orthorhombic Mn₅Al₃ (221) surface in Cmmm / ML-RPBE / ΔE_H (RPBE) -0.67 eV
Fe3GaAl2 in P-62c, (10-10) surface / an ML model of the study of adsorption in HSE06 (starting from r2SCAN+rVV10's structures) / HSE06 ΔE_ads(O) -0.97 eV
hexagonal barium digermanide (BaGe₂) in P6/mmm, (0001)-oriented surface / ML-RPBE / ΔE_N (RPBE) 0.36 eV
Hf10Sc5Ga6Ge12 in Cmmm, (010) surface / ML-RPBE / ΔE_N (RPBE) -0.51 eV